Machine-learning estimates, not calculations

{"compound": "rhombohedral NaInSe2 (01-12) on a rhombohedral RbSmO2 (10-14) substrate", "method": "estimated r²SCAN+rVV10", "work of separation (WoS) [J m-2]": 0.48}
{"compound": "orthorhombic Ru2Si (010) on an antifluorite sodium telluride (110) substrate", "method": "estimated r²SCAN+rVV10", "remark": "this method failed a lab check: work of separation", "work of separation (WoS) [J m-2]": 1.23}
{"compound": "orthorhombic Bi2TeO6 (110) on a cubic barium oxide (100) substrate", "method": "estimated r²SCAN+rVV10", "work of separation (WoS) [J m-2]": 1.04}
{"compound": "cubic niobium carbide (100) on a hexagonal Ta3AlC2 (0001) substrate", "method": "estimated r²SCAN+rVV10", "work of separation (WoS) [J m-2]": 4.1}
{"compound": "tetragonal MnPd (001) on an orthorhombic lead chloride (100) substrate", "method": "estimated r²SCAN+rVV10", "remark": "this method failed a lab check: work of separation", "work of separation (WoS) [J m-2]": 1.15}
{"compound": "bcc molybdenum (100) on a tetragonal SrGa4 (112) substrate", "method": "estimated r²SCAN+rVV10", "work of separation (WoS) [J m-2]": 3.44}
{"compound": "tetragonal iron platinum (101) on a tetragonal tungsten disilicide (110) substrate", "method": "estimated r²SCAN+rVV10", "work of separation (WoS) [J m-2]": 4.03}
{"compound": "Fm-3m Cu(100) on Pnnm NiSb2(010)", "method": "estimated r²SCAN+rVV10", "work of separation (WoS) [J m-2]": 1.93}
{"compound": "Pm-3n Nb3Au(100) on Fm-3m Co(100)", "method": "estimated r²SCAN+rVV10", "work of separation (WoS) [J m-2]": 4}
{"compound": "hexagonal cadmium sulfide (0001)B on a rhombohedral sodium yttrium sulfide (0001) substrate", "method": "estimated r²SCAN+rVV10", "work of separation (WoS) [J m-2]": 1.14}
{"compound": "lithium (110)/CrB-structured tantalum monoboride (101)", "method": "estimated r²SCAN+rVV10", "remark": "this method has passed no lab check, and failed one on pairs that react", "interfacial cleavage energy [J m-2]": 2.26}
{"compound": "strontium (001)/Pb-ended tetragonal perovskite-structured lead titanate (100)", "method": "estimated r²SCAN+rVV10", "remark": "this method failed a lab check: a work of adhesion's change between two substrates", "interfacial cleavage energy [J m-2]": 0.97}